GaSe (0001) [P6̄m2] covered by hexagonal ZrTe (101̄0) was studied in ML-r2SCAN+rVV10 with HSE06 band edges (remark: this method failed a lab check), where its n-type SBH equals 1.08 eV.
Within ML-r2SCAN+rVV10, Ta₂PdSe₆ [Cc] is found to have a plasma energy ħω_p of 1.05 eV.
The point defect Ge_{P} in GaP [F4̄3m] was studied in ML-r2SCAN with HSE06 band edges (remark: further charges may be stable), where its (+/0) thermodynamic transition level above the valence band edge equals 0.09 eV.
Within ML-r2SCAN+rVV10, the KCuHfTe₃ (010) surface [P2₁/c] is found to have a specific surface energy of 0.33 J/m^2.
the Ag₃TaSe₄ (110) surface [Pna2₁] was studied in ML-r2SCAN+rVV10, where its specific surface energy equals 0.29 J/m^2.
CuBaAl₄S₈ [F4̄3m] was studied in ML-r²SCAN, where its plasma energy ħω_p equals 1.34 eV.
Within ML-r2SCAN+rVV10, orthorhombic CaAg (010) on top of rhombohedral RbTmO₂ (101̄4) (remark: this method failed a lab check) is found to have a work of interfacial separation of 0.66 J/m^2.
SrMgGe₄Rh₄ [I4/mmm] was studied in ML-r²SCAN, where its resistivity ρ at 300 K equals 21.6 μΩ-cm.
Within ML-r²SCAN, the Ti₂NbH₇ (011̄2) surface [P3̄m1] is found to have a work function Φ of 3.82 eV.
the Li₂Ti₆O₁₃ (001) surface [C2/m] was studied in ML-r²SCAN, where its ionization potential equals 7.05 eV.
Co₇ScAs₈O₃₂ [P1] was studied in ML-r²SCAN, where its bulk elastic modulus equals 16.1 GPa.
Sr3In2Ge [Pnma] was studied in ML-r²SCAN, where its predicted energy band gap equals 0.00 eV.
Within ML-optB86b-vdW, Sr₃Ni₄In₄ [I4̄3m] is found to have a predicted energy band gap of 0.00 eV.
monolayer MoTe2 on Al(110) was studied in ML-r2SCAN+rVV10, where its work per unit area to rigidly separate the interface equals 0.58 J/m^2.
amorphous Si–B–Y–O (17.9 at.% Si, 10.2 at.% B, 8.4 at.% Y and 63.6 at.% O) was studied in ML-r2SCAN+rVV10 (remark: a learned potential made the glass), where its density equals 2.97 g/cm3.
Within an ML model of a dielectric-dependent hybrid + spin-orbit coupling, LaScO3/Y0.5Bi0.5ScO3 on LaScO3(001) (remark: this method failed a lab check) is found to have a valence band offset ΔEv (positive if lower in Y₀.₅Bi₀.₅ScO₃) of -0.87 eV.
Within ML-r2SCAN, quasi-harmonic to first order, Y₂Au₃Al₅ [Cmc2₁] is found to have an αV/3 at 300 K (r2SCAN) of 11.2 ppm/K.
Rb₂AuI [R3̄m] was studied in ML-r2SCAN+rVV10, where its effective mass of holes equals 5.3 m₀.
La2RuCN2 [Immm] was studied in ML-r2SCAN+rVV10, where its bulk elastic modulus equals 165 GPa.
KOCN [R3m] was studied in ML-r²SCAN, where its high-frequency dielectric constant ε∞ (r2SCAN) equals 2.14.
Pt on Ge's site in Cs4SnGe8 [Pmn21] was studied in ML-r²SCAN (remark: further charges may be stable), where its (0/−) thermodynamic transition level above the valence band edge equals 1.20 eV.
Within ML-HSE, the RbMg₂C₃H (201) surface [P4/mbm] (from the bulk band edges) is found to have an ionization potential of 3.21 eV.
Rb₆Al₃InGa₂Se₁₂ [Fddd] was studied in ML-r2SCAN+rVV10, where its elastic shear modulus equals 10.0 GPa.
The neutral point defect V_{O} in Y₂TiSnO₆ [Ima2] (O-rich growth conditions) was studied in ML-r2SCAN+rVV10, where its formation energy equals 5.36 eV.